Surrogate-model predictions

We ran ML-r2SCAN+rVV10 on strontium selenide (100) [Fm-3m] covered by trititanium aluminide (10-10) [P63/mmc] (remark: this method failed a lab check: work of separation) and found that its separation work is 1.56 J/m2. We ran ML-r2SCAN+rVV10 on zinc aluminum telluride (100) [I-4] covered by barium indate (100) [Ima2] and found that its separation work is 1.83 J/m2. When molybdenum ditelluride (0001) [P63/mmc] covered by PrHg (111) [Pm-3m] is calculated with ML-r2SCAN+rVV10 (remark: this method failed a lab check: work of separation), the separation work is 1.06 J/m2. When tantalum (100) [Im-3m] covered by molybdenum (110) [Im-3m] is calculated with ML-r2SCAN+rVV10, the separation work is 4.82 J/m2. When thorium silicate (110) [I41/amd] covered by OsAs2 (010) [Pnnm] is calculated with ML-r2SCAN+rVV10, the separation work is 1.34 J/m2. When Pm-3m ScPt(111) on Fm-3m Li2O(111) is calculated with ML-r2SCAN+rVV10 (remark: this method failed a lab check: work of separation), the separation work is 1.14 J/m2. When ScRh3 (100) [Pm-3m] covered by nickel (100) [Fm-3m] is calculated with ML-r2SCAN+rVV10, the separation work is 4.58 J/m2. When Imma Ca3GeO(121) on Cc Cu2SnS3(010) is calculated with ML-r2SCAN+rVV10, the separation work is 1.72 J/m2. We ran ML-r2SCAN+rVV10 on barium magnesium niobate (10-12) [P-3m1] covered by rubidium auride (110) [Pm-3m] and found that its separation work is 0.78 J/m2. When Al3Sc (111) in contact with magnesium carbonate (10−14) is calculated with ML-r2SCAN+rVV10 (remark: this method failed a lab check: a work of adhesion's change between two substrates), the ideal work of separation (W_sep) is 0.5 J/m2. We ran ML-r2SCAN+rVV10 on P-4m2 InGaP2(112) [zincblende (110)] on Pbam Bi2Al4O9(010) and found that its separation work is 0.53 J/m2. When AlWO4 (20-1) [C2/m] covered by lead fluoride (110) [Fm-3m] is calculated with ML-r2SCAN+rVV10, the separation work is 0.37 J/m2. We ran ML-r2SCAN+rVV10 on MgAg (100) [Pm-3m] covered by AuSn4 (010) [Ccce] and found that its separation work is 1.46 J/m2. When aluminum nitride (0001)A [P63mc] covered by lanthanum (111) [Fm-3m] is calculated with ML-r2SCAN+rVV10 (remark: this method failed a lab check: work of separation), the separation work is 3.21 J/m2. We ran ML-r2SCAN+rVV10 on P-6m2 TaN(11-20) on Pm-3n V3Sn(100) and found that its separation work is 4.67 J/m2. When Pm-3m Sc3InN(100) on P4/nmm SnO(001) is calculated with ML-r2SCAN+rVV10 (remark: this method failed a lab check: work of separation), the separation work is 0.82 J/m2. When nickel (001) in contact with Zr-terminated zirconium tin carbide (0001) is calculated with ML-r2SCAN+rVV10 (remark: this method has passed no lab check, and failed one on pairs that react), the ideal work of separation (W_sep) is 4.85 J/m2. When Fm-3m Al(100) on Fm-3m Yb(100) is calculated with ML-r2SCAN+rVV10, the separation work is 1.97 J/m2. When ditungsten boride (101) [I4/mcm] covered by zirconium disilicide (021) [Cmcm] is calculated with ML-r2SCAN+rVV10, the separation work is 4.04 J/m2. When gadolinium orthogallate (110) [Pnma] covered by Ti2AlC (0001) [P63/mmc] is calculated with ML-r2SCAN+rVV10 (remark: this method failed a lab check: work of separation), the separation work is 3.3 J/m2. We ran ML-r2SCAN+rVV10 on copper scandium oxide (11-20) [P63/mmc] covered by potassium magnesium fluoride (100) [Pm-3m] and found that its separation work is 1.07 J/m2. We ran ML-r2SCAN+rVV10 on Pt2Ge (10-10) [P-62m] covered by copper monotelluride (001) [Pmmn] and found that its separation work is 0.97 J/m2. When barium peroxide (001) [I4/mmm] covered by potassium aurate (010) [Pmmm] is calculated with ML-r2SCAN+rVV10, the separation work is 0.24 J/m2. When zinc metasilicate (100) [C2/c] covered by MgO2H2 (0001) [P-3m1] is calculated with ML-r2SCAN+rVV10, the separation work is 1.02 J/m2. We ran ML-r2SCAN+rVV10 on Pm-3m LaCd(100) on P213 CoSi(100) and found that its separation work is 3.07 J/m2. When Fm-3m TbAs(100) on I-42d MgSiAs2(101) is calculated with ML-r2SCAN+rVV10 (remark: this method failed a lab check: work of separation), the separation work is 0.93 J/m2. When nickel disilicide (110) [Fm-3m] covered by trititanium aluminide (10-10) [P63/mmc] is calculated with ML-r2SCAN+rVV10, the separation work is 3.42 J/m2. We ran ML-r2SCAN+rVV10 on Imma BaAg2(011) on I41md NbP(001) and found that its separation work is 1.91 J/m2. We ran ML-r2SCAN+rVV10 on barium oxide (100) [Fm-3m] covered by Cu2CdSiTe4 (001) [I-42m] and found that its separation work is 0.6 J/m2. We ran ML-r2SCAN+rVV10 on lanthanum oxychloride (001) [P4/nmm] covered by dimolybdenum nitride (001) [I41/amd] (remark: this method failed a lab check: work of separation) and found that its separation work is 0.75 J/m2. We ran ML-r2SCAN+rVV10 on BaCu2O2 (001) [I41/amd] covered by palladium (111) [Fm-3m] (remark: this method failed a lab check: work of separation) and found that its separation work is 1.48 J/m2. We ran ML-r2SCAN+rVV10 on Imma BaAg2(011) on Pnma IrGe(011) and found that its separation work is 2.02 J/m2.